ML-r2SCAN predicts that the (31-42) surface of LuScRe2O10 (space group R-3) has an ionization potential (IP) of 8.07 eV.
ML-r2SCAN predicts that the (1 0 1) facet of TiSi$_2$O$_6$ (space group C2/c, No. 15) has an ionization potential (IP) of 8.10 eV.
ML-r2SCAN predicts that the (1 2 $\bar{1}$) facet of Sr$_2$LaSbO$_6$ (space group Pm, No. 6) has an ionization potential (IP) of 5.31 eV.
ML-r2SCAN+U predicts that the (1 2 0) facet of KLaNb$_4$O$_{12}$ (space group Pmc2$_1$, No. 26) has an ionization potential (IP) of 6.57 eV.
ML-r2SCAN predicts that the (01$\bar{1}$2) facet of Th$_5$N$_6$H$_2$ (space group R$\bar{3}$m, No. 166) has an ionization potential (IP) of 3.55 eV.
ML-r2SCAN predicts that the (0001) facet of LiAsTeO$_6$ (space group P$\bar{3}$1c, No. 163) has an ionization potential (IP) of 8.06 eV.
ML-r2SCAN+rVV10 gives the (0001) facet of NaLiY$_2$Te$_4$ (space group R$\bar{3}$m, No. 166) an ionization potential (IP) of 4.06 eV.
ML-r2SCAN+rVV10 gives the (10$\bar{1}$7) facet of Rb$_2$Ba$_2$Te$_3$ (space group R$\bar{3}$m, No. 166) an ionization potential (IP) of 4.02 eV.
ML-r2SCAN predicts that the (100) surface of Li2Mn2Si2O7 (space group Ama2) has an ionization potential (IP) of 4.50 eV.
ML-r2SCAN gives the (0001) facet of vanadium monosulfide (space group P6$_3$/mmc, No. 194) an ionization potential (IP) of 5.20 eV.
ML-r2SCAN predicts that the (2 0 $\bar{1}$) facet of LuRuO$_4$ (space group P2$_1$/c, No. 14) has an ionization potential (IP) of 6.06 eV.
ML-r2SCAN+rVV10 gives the (1 0 0) facet of K$_2$Sr$_2$V$_2$OS$_7$ (space group Pmn2$_1$, No. 31) an ionization potential (IP) of 5.20 eV.
ML-r2SCAN+rVV10 gives the (001) surface of Gd3AuO6 (space group P-1) an ionization potential (IP) of 5.91 eV.
ML-r2SCAN+rVV10 predicts that the (2 1 1) facet of rubidium bromide (space group Pm$\bar{3}$m, No. 221) has an ionization potential (IP) of 5.70 eV.
ML-r2SCAN gives the (2 0 $\bar{1}$) facet of SbVO$_4$ (space group C2/m, No. 12) an ionization potential (IP) of 5.54 eV.
ML-r2SCAN predicts that the (001) surface of Gd3O4S2 (space group I4/mmm) has an ionization potential (IP) of 6.12 eV.
ML-r2SCAN predicts that the (0 1 0) facet of ordered Hg$_{0.5}$Zn$_{0.5}$Te (space group Pnnm, No. 58) has an ionization potential (IP) of 5.29 eV.
ML-r2SCAN+rVV10 predicts that the (001) surface of RbTlHfSe3 (space group P21/m) has an ionization potential (IP) of 4.39 eV.
ML-r2SCAN+rVV10 predicts that the (1 1 $\bar{1}$) facet of Mg$_2$Zn$_2$Te$_3$Se (space group C2, No. 5) has an ionization potential (IP) of 5.86 eV.
ML-r2SCAN gives the (21$\bar{3}$1) facet of Gd$_3$ScO$_6$ (space group R$\bar{3}$, No. 148) an ionization potential (IP) of 4.87 eV.
ML-r2SCAN predicts that the (1 0 0) facet of Sr$_5$O$_2$(WO$_3$)(WO$_4$) (space group P2$_1$, No. 4) has an ionization potential (IP) of 1.86 eV.
ML-r2SCAN+rVV10 predicts that the (10-1) surface of Ba2YSb3Te8 (space group P21/m) has an ionization potential (IP) of 4.45 eV.
ML-r2SCAN gives the (1 0 0) facet of NaCuSi$_2$O$_6$ (space group P4$_2$/nmc, No. 137) an ionization potential (IP) of 6.89 eV.
ML-r2SCAN+rVV10 gives the (0001) facet of TlZrS$_3$ (space group P$\bar{3}$1m, No. 162) an ionization potential (IP) of 5.28 eV.
ML-PBEsol predicts that the (0 0 1) facet of BaMgCdGeAs$_3$ (space group P$\bar{1}$, No. 2) has an ionization potential (IP) of 3.69 eV.
ML-r2SCAN gives the (110) surface of La2Y2HfO8 (space group C2/m) an ionization potential (IP) of 5.20 eV.
ML-r2SCAN predicts that the (0001) surface of KGa(CO3)2 (space group R-3) has an ionization potential (IP) of 4.46 eV.
ML-r2SCAN gives the (110) surface of Na3SbS4 (space group I-43m) an ionization potential (IP) of 4.93 eV.
ML-r2SCAN predicts that the (1 1 0) facet of samarium stannate (space group Fd$\bar{3}$m, No. 227) (remark: 4f levels left out) has an ionization potential (IP) of 5.09 eV.
ML-r2SCAN predicts that the (1 0 0) facet of PbZnVO$_4$ (space group Cmcm, No. 63) has an ionization potential (IP) of 4.83 eV.
ML-r2SCAN+U gives the (1 1 0) facet of MgFeRhO$_4$ (space group Imma, No. 74) an ionization potential (IP) of 4.71 eV.
ML-r2SCAN+rVV10 gives the Cs₂NaPd₃AuTe₆ (0001) surface (space group R3̄m) an ionization potential (IP) of 3.34 eV.